Note: every value here is a machine-learned estimate of the named method's result; none was calculated or measured. Some random noise has been added.

In the case of a single Sc adatom and the Sc-on-Te substitution on neighbouring sites in monolayer MoTe2 (remark: all defects neutral), the pairwise binding energy from ML-predicted HSE06 is about 0.6 eV.
System: a vacancy complexed with substitutional copper (VC–CuC) in diamond (carbon); functional: ML-predicted HSE06; binding energy (positive if they attract) (between neutral defects): 7.0 eV.
Our ML-predicted HSE06 estimate of the pair binding strength (energy by which the neutral pair lies below its separate neutral constituents) for Ag substituting for W next to a single Mg atom replacing W in monolayer WSe2 is about 0.9 eV.
For reference, the ML-predicted HSE06 E_bind (neutral defects, energy released on pairing) for Co_i-S_i in zinc-blende carborundum is about 2.6 eV.
ML-predicted HSE06 predicts the binding energy Eb for neutral defects (isolated defects minus complex) for antimony at the selenium position neighboring an interstitial gold atom in cubic zinc monoselenide to be 1.28 eV.
[ML-predicted HSE06] The binding energy (positive if bound) for neutral defects for a nearest-neighbor Bi$_{O}$–Ni$_{i}$ pair in monoclinic zirconium oxide is 2.4 eV.
Result for Ti(B)–Cr(i) in cubic BAs (F-43m), ML-predicted HSE06 level, binding energy (positive if they attract) (between neutral defects): 1.98 eV.
For reference, the ML-predicted HSE06 E_bind (positive means attraction) for neutral pair from neutral constituents for a defect pair of a Pt interstitial and a Cu interstitial in rutile germania (#136) is 0.8 eV.
Turning to the Mnᵢ-Sn_Ga associate in monoclinic InGaZnO₄ (P2/m, ordered alloy), the ML-predicted HSE06 pair binding energy for neutral pair from neutral constituents (positive means attraction) amounts to about -0.5 eV.
Within the ML-predicted HSE06 approximation, the binding energy (positive if they attract) (between neutral defects) for the Cl_{O}–C_{O} pair in monoclinic Ga₂O₃ takes the value about 1.75 eV.
We consider C at a site normally held by Mo immediately neighbouring one Zr atom adsorbed on the sheet in monolayer MoSe2, for which the ML-predicted HSE06 neutral-state binding energy is 5.7 eV.
